Machine-learning estimates, not calculations

At the ML-estimated HSE06 level, the In_Zr-Cd_Zr associate in monoclinic zirconium dioxide shows a pair binding energy (positive = bound) for Cd_Zr²⁻ + In_Zr⁻ ⇌ (Cd_Zr–In_Zr)³⁻ of -0.26 eV.
According to ML-r²SCAN, N migration by the interstitial mechanism in Sc2O3 [Ia-3] (bixbyite, charge -1) has a migration barrier of 1.52 eV.
At the ML-predicted HSE06 level, C on Si's site next to Ti on Si's site in 4H-SiC [P63mc] shows a pair binding energy (positive = bound) for neutral pair from neutral constituents of 0.07 eV.
According to estimated HSE06, the Fe_Ga-Ag_Ga associate in β-gallium(III) oxide [C2/m] has a pair binding energy (positive = bound) for Ag_Ga⁻ + Fe_Ga⁰ ⇌ (Ag_Ga–Fe_Ga)⁻ of 0.26 eV.
According to ML-predicted r²SCAN, Asᵢ diffusion in θ-aluminum oxide [C2/m] (q=+1) has a migration barrier of 0.41 eV.
According to ML-estimated HSE06, the F_N-Ag_B associate in zincblende boron nitride has a pair binding energy (positive = bound) for neutral pair from neutral constituents of 8.25 eV.
At the ML-predicted HSE06 level, the Zn_Ga-Zn_Ga associate in zincblende gallium phosphide (remark: shallow levels aren't counted) shows an acceptor ionization energy (-/0) of 0.06 eV.
According to ML-HSE06, the Oᵢ-Ti_Al associate in wurtzite aluminum nitride has a pair binding energy (positive = bound) for Ti_Al⁰ + Oᵢ²⁻ ⇌ (Ti_Al–Oᵢ)²⁻ of 0.77 eV.